Read every value below as a machine-learned estimate of what the stated method would give, not as a calculation or measurement. Some random noise has been added.

The table lists the ML-r²SCAN separation energy per unit area (after relaxation, impurity kept on the side that minimizes the energy) for TiN (001) in contact with Mo$_2$C (111) across an interface containing 13.6 atoms/nm² of manganese (remark: not checked against measurements) as about 3.7 J m-2.
Applied to NiAl (110) on WSi-terminated W$_5$Si$_3$ (110) with a sheet density of 1.0e15 fluorine atoms per cm² where the two meet (remark: this method has passed no lab check, and failed one on pairs that react), ML-r²SCAN+rVV10 gives the relaxed work of separation (cost per unit area of detaching the film, with the impurity on the more favourable face) as 0.9 J m-2.
The entry for the Sn (100)-on-V-terminated SrVO$_3$ (001) interface carrying 1/4 ML of magnesium (remark: this method has passed no lab check, and failed one on pairs that react) records the ML-r²SCAN+rVV10 impurity-modified work of separation as 1.07 J m-2.
For the interfacial work of separation of IrO$_2$ (110) covered first with 3.0e14 chlorine atoms per square centimetre and then with Pt (001) (remark: this method has passed no lab check, and failed one on pairs that react), ML-r²SCAN+rVV10 yields about 1.6 J m-2.
For the Ru (0001)/BaSO$_4$ (100) junction incorporating 0.54 ML of nitrogen (remark: not checked against measurements), we find the ML-r²SCAN relaxed separation work to be 0.11 J m-2.
Checked the ML-r²SCAN+rVV10 separation energy per unit area (after relaxation, impurity kept on the side that minimizes the energy) for the TiN (001)/rock salt-structured TaN (001) interface after the addition of 3.9e14 boron atoms per square centimetre (remark: this method has passed no lab check, and failed one on pairs that react) and got 2.8 J m-2.
The entry for the TiN (001)-on-Mo$_5$Si$_3$ (101) interface carrying chlorine at a dose of 1.2e15 cm^-2 (remark: this method has passed no lab check, and failed one on pairs that react) records the ML-r²SCAN+rVV10 relaxed interfacial work of separation as 1.8 J m-2.
The relaxed interfacial work of separation that ML-r²SCAN assigns to Ni (001) in contact with rutile-structured TiO$_2$ (110) across an interface containing 13.1 boron atoms per square nanometre (remark: not checked against measurements) is 1.33 J m-2.
Within the ML-r²SCAN+rVV10 approximation, the work of separation after relaxation for Pd (111) bonded to β-silicon nitride-structured Si$_3$N$_4$ (10$\bar{1}$0) with 6.8 oxygen atoms per square nanometre in between (remark: this method failed its lab check) takes the value 2.2 J m-2.
The ML-r²SCAN+rVV10 data give the interfacial work of separation (both surfaces relaxed, impurity retained by the one that binds it more strongly) for a film of Ni (001) on baddeleyite-structured HfO$_2$ ($\bar{1}$11) with 0.43 ML of oxygen at the interface (remark: this method failed a lab check: a work of adhesion's change between two substrates) as 1.2 J m-2.
The work of separation (relaxed separated slabs minus the joined interface, per unit area, with the impurity on its preferred side) for the Sn (100)/B-terminated ScB$_2$ (11$\bar{2}$1) interface after the addition of 5.7 fluorine atoms per square nanometre (remark: not checked against measurements), according to ML-r²SCAN, is about 0.6 J m-2.
According to ML-r²SCAN, the relaxed separation work (lower of the values for leaving the impurity on the film or on the substrate) for Na (110) in contact with SrF$_2$ (111) across an interface containing 1.17 ML of sulfur (remark: not checked against measurements) equals about 0.1 J m-2.
Modelling the Sb (0001)/Ti-terminated Ti$_2$SnC (0001) interface after the addition of fluorine at an areal density of 5.8 nm^-2 (remark: this method has passed no lab check, and failed one on pairs that react) with ML-r²SCAN+rVV10, one finds that the interfacial work of separation (both surfaces relaxed, impurity retained by the one that binds it more strongly) is 1.05 J m-2.
The ML-r²SCAN film-substrate work of separation (including relaxation, with the impurity remaining on the surface where it is more stable) for HfGeO$_4$ (001) covered first with chlorine impurities at 1.1e15 cm⁻² and then with Sn (100) (remark: not checked against measurements) is 0.25 J m-2.
What does ML-r²SCAN+rVV10 give for the relaxed interfacial work of separation of Mo (110) deposited over 8.2e14 fluorine atoms per square centimetre on baddeleyite-structured HfO$_2$ (111) (remark: this method failed a lab check: a work of adhesion's change between two substrates)? 1.88 J m-2.
